the ZnSSe (Se content 87.5%)–GaAsSb (Sb content 87.5%) heterointerface on a (001) GaSb substrate was studied in ML-HSE06 + spin-orbit coupling (remark: this method failed a lab check), where its band offset CBM(GaAs₀.₁₂₅Sb₀.₈₇₅) − CBM(ZnS₀.₁₂₅Se₀.₈₇₅) equals 0.18 eV. the In₀.₁₈₇₅Al₀.₆₂₅Ga₀.₁₈₇₅Sb–InGaSb (In content 12.5%) heterointerface on a (110) InAs substrate was studied in ML-HSE06 + spin-orbit coupling (remark: this method failed a lab check), where its band offset CBM(In₀.₁₂₅Ga₀.₈₇₅Sb) − CBM(In₀.₁₈₇₅Al₀.₆₂₅Ga₀.₁₈₇₅Sb) equals -0.36 eV. Within ML-HSE06 + spin-orbit coupling, the In₀.₃₇₅Ga₀.₆₂₅As₀.₅P₀.₅–SiGe (Ge content 50%) heterointerface on a (001) Ge substrate (remark: this method failed a lab check) is found to have a band offset CBM(Si₀.₅Ge₀.₅) − CBM(In₀.₃₇₅Ga₀.₆₂₅As₀.₅P₀.₅) of -0.23 eV. the AlAs–In₀.₀₆₂₅Al₀.₅₆₂₅Ga₀.₃₇₅As₀.₃₁₂₅P₀.₆₈₇₅ heterointerface on a (110) GaAs substrate was studied in ML-HSE06 + spin-orbit coupling (remark: this method failed a lab check), where its band offset CBM(In₀.₀₆₂₅Al₀.₅₆₂₅Ga₀.₃₇₅As₀.₃₁₂₅P₀.₆₈₇₅) − CBM(AlAs) equals 0.04 eV. In0.1875Al0.8125Sb/Al0.125Ga0.875As0.0625Sb0.9375 on InAs(001) was studied in ML-HSE06 + spin-orbit coupling (remark: this method failed a lab check), where its band offset CBM(Al₀.₁₂₅Ga₀.₈₇₅As₀.₀₆₂₅Sb₀.₉₃₇₅) − CBM(In₀.₁₈₇₅Al₀.₈₁₂₅Sb) equals -0.37 eV. the ZnCdSe (Zn content 18.75%)–InAlAs (In content 93.75%) heterointerface on a (001) In₀.₃₁₂₅Al₀.₆₈₇₅As₀.₈₇₅Sb₀.₁₂₅ substrate was studied in ML-HSE06 + spin-orbit coupling (remark: this method failed a lab check), where its band offset CBM(In₀.₉₃₇₅Al₀.₀₆₂₅As) − CBM(Zn₀.₁₈₇₅Cd₀.₈₁₂₅Se) equals -0.12 eV. the GaSb–Cd₀.₅₆₂₅Mg₀.₄₃₇₅S₀.₂₅Se₀.₇₅ heterointerface on a (001) ZnTe substrate was studied in ML-HSE06 + spin-orbit coupling (remark: this method failed a lab check), where its band offset CBM(Cd₀.₅₆₂₅Mg₀.₄₃₇₅S₀.₂₅Se₀.₇₅) − CBM(GaSb) equals -0.30 eV. Within ML-HSE06 + spin-orbit coupling, the In₀.₃₁₂₅Al₀.₃₇₅Ga₀.₃₁₂₅As–In₀.₄₃₇₅Al₀.₅₆₂₅As₀.₅P₀.₅ heterointerface on a (001) In₀.₂₅Al₀.₇₅As substrate (remark: this method failed a lab check) is found to have a band offset CBM(In₀.₄₃₇₅Al₀.₅₆₂₅As₀.₅P₀.₅) − CBM(In₀.₃₁₂₅Al₀.₃₇₅Ga₀.₃₁₂₅As) of 0.25 eV. the In₀.₄₃₇₅Al₀.₅₆₂₅As₀.₇₅Sb₀.₂₅–InGaAs (In content 93.75%) heterointerface on a (001) Si₀.₇₅Ge₀.₂₅ substrate was studied in ML-HSE06 + spin-orbit coupling (remark: this method failed a lab check), where its band offset CBM(In₀.₉₃₇₅Ga₀.₀₆₂₅As) − CBM(In₀.₄₃₇₅Al₀.₅₆₂₅As₀.₇₅Sb₀.₂₅) equals -0.62 eV. Within ML-HSE06 + spin-orbit coupling, In0.3125Al0.6875As0.6875P0.1875Sb0.125/In0.75Ga0.25P on InP(001) (remark: this method failed a lab check) is found to have a band offset CBM(In₀.₇₅Ga₀.₂₅P) − CBM(In₀.₃₁₂₅Al₀.₆₈₇₅As₀.₆₈₇₅P₀.₁₈₇₅Sb₀.₁₂₅) of -0.46 eV. Within ML-HSE06 + spin-orbit coupling, the GaAsSb (Sb content 68.75%)–In₀.₆₂₅Al₀.₃₇₅As₀.₇₅P₀.₂₅ heterointerface on a (001) GaP substrate (remark: this method failed a lab check) is found to have a band offset CBM(In₀.₆₂₅Al₀.₃₇₅As₀.₇₅P₀.₂₅) − CBM(GaAs₀.₃₁₂₅Sb₀.₆₈₇₅) of -0.09 eV. the MgS–Zn₀.₁₈₇₅Mg₀.₈₁₂₅S₀.₅₆₂₅Se₀.₄₃₇₅ heterointerface on a (110) InP substrate was studied in ML-HSE06 + spin-orbit coupling (remark: this method failed a lab check), where its band offset CBM(Zn₀.₁₈₇₅Mg₀.₈₁₂₅S₀.₅₆₂₅Se₀.₄₃₇₅) − CBM(MgS) equals -0.24 eV.